1L SnO supported on PtTe was studied in ML-r2SCAN+rVV10 with HSE06 band edges (remark: this method failed a lab check), where its electron barrier equals 2.4 eV. 1L PdS2 supported on Pt(110) was studied in ML-r2SCAN+rVV10 with HSE06 band edges (remark: this method failed a lab check), where its electron barrier equals 0.8 eV. 1L ZrS3 supported on VSe2 was studied in ML-r2SCAN+rVV10 with HSE06 band edges (remark: this method failed a lab check), where its electron barrier equals 0.5 eV. Within ML-r2SCAN+rVV10 with HSE06 band edges, 1L Bi2Se3 supported on Ru(10-10) (remark: this method failed a lab check) is found to have an electron barrier of -0.4 eV. monolayer GeS on HfTe2 was studied in ML-r2SCAN+rVV10 with HSE06 band edges (remark: this method failed a lab check), where its electron barrier equals 1.7 eV. 1L TiS3 supported on Zn(10-10) was studied in ML-r2SCAN+rVV10 with HSE06 band edges (remark: this method failed a lab check), where its electron barrier equals 0.2 eV. Within ML-r2SCAN+rVV10 with HSE06 band edges, 1L Bi2Te3 supported on CoSi2(110) (remark: this method failed a lab check) is found to have an electron barrier of -0.6 eV. Within ML-r2SCAN+rVV10 with HSE06 band edges, 1L GeSe supported on Au(110) (remark: this method failed a lab check) is found to have an electron barrier of 0.9 eV.